Machine-learning estimates, not calculations

Task: estimate the ML-predicted r2SCAN result for Li migration by the interstitial mechanism in InGaAs2 in P-4m2 (ordered zinc-blende, charge +1).
Answer: activation energy for migration 0.44 eV

Q: What does ML-HSE06 give for As on O's site next to a vacancy of Ga in β-Ga2O3?
A: The neutral binding energy is 5.9 eV.

Q: What does ML-r2SCAN give for the +2 state of Cu_int in HfZrO4 (ordered ferroelectric)?
A: The long-range migration barrier is 1.98 eV.

Task: estimate the estimated HSE06 result for a bromine atom occupying a nitrogen site next to zinc at a gallium site in wurtzite GaN.
Answer: binding energy (positive if they attract) (Br_N(+2) + Zn_Ga(-1) → Br_N–Zn_Ga(+1)) 1.53 eV

Task: estimate the ML-estimated HSE06 result for As substituting for Si in the first coordination shell of substitutional B on the Si site in diamond cubic Si in Fd-3m.
Answer: binding energy at E_F = the conduction band's bottom 0.37 eV

Q: What does ML-HSE06 give for a vacancy of O next to interstitial Fe in α-quartz SiO2 in P3221 (remark: shallow levels aren't counted)?
A: The ε(+4/+3) above the valence band maximum is 0.32 eV.

Task: estimate the surrogate HSE06 result for a nearest-neighbor pair of tantalum on the zinc site and gallium replacing a zinc atom in wurtzite ZnO in P63mc (remark: shallow levels aren't counted).
Answer: +3/+2 level relative to the VBM 1.78 eV

Task: estimate the ML-predicted HSE06 result for interstitial Ge next to interstitial Ge in diamond-cubic Ge (remark: shallow levels aren't counted).
Answer: transition level for +2/0 relative to the VBM 0.22 eV